Machine-learning estimates, not calculations

We ran ML-estimated HSE06 on a nearest-neighbor pair of a tin atom occupying a silicon site and selenium replacing an oxygen atom in α-quartz SiO2 [P3221] and found that its fixed-charge binding energy for Se_O(+1) + Sn_Si(0) → Se_O–Sn_Si(+1) is 0.69 eV.

When the Be-on-Si substitution adjacent to substitutional Ga on the O site in hafnon (HfSiO4) is calculated with surrogate HSE06, the binding energy (Fermi level at mid-gap) is 2.47 eV.

When a Be atom occupying a Zr site paired with a F atom occupying an O site in monoclinic ZrO2 is calculated with ML-HSE06 (remark: shallow levels aren't counted), the +1/-1 ionization level above the VBM is 1.18 eV.

We ran estimated HSE06 on the Ga_Ce substitutional defect next to substitutional F on the O site in ceria (CeO2) [Fm-3m] (remark: shallow levels aren't counted) and found that its 0/-2 level, VBM-referenced is 3.37 eV.

When S substituting O and migrating via a O vacancy in the +2 charge state in Sc2O3 [Ia-3] (bixbyite) is calculated with surrogate HSE06, the energy barrier for diffusion (excluding formation) is 1.91 eV.

We ran estimated HSE06 on the As_O-Zn_Al pair in corundum (Al2O3) (remark: shallow levels aren't counted) and found that its +3/+2 level, VBM-referenced is 1.38 eV.

When a complex of a K interstitial and an O interstitial in BN [F-43m] is calculated with ML-HSE06 (remark: shallow levels aren't counted), the transition level above valence band (+1/-1) is 3.5 eV.

We ran surrogate HSE06 on Ta on Ga's site next to interstitial Na in wurtzite GaN and found that its charge-neutral pair binding energy is 0.28 eV.

We ran ML-predicted HSE06 on In substituting for Ga in the first coordination shell of Mo substituting for Ga in β-Ga2O3 (remark: shallow levels aren't counted) and found that its transition level above valence band (+2/+1) is 2.04 eV.

We ran surrogate HSE06 on the Cd_Te-Ni_Cd complex in zinc-blende CdTe (remark: shallow levels aren't counted) and found that its charge transition level (+2/0) below the conduction band minimum is 0.48 eV.

When Ni migration by the interstitial mechanism in SiGe [F-43m] (ordered zinc-blende, charge +1) is calculated with estimated HSE06, the migration energy is 0.36 eV.

We ran ML-predicted HSE06 on a complex of substitutional lithium on the tin sublattice and a hydrogen interstitial in litharge-type SnO and found that its binding energy for E_F pinned at the conduction band's bottom is 0.71 eV.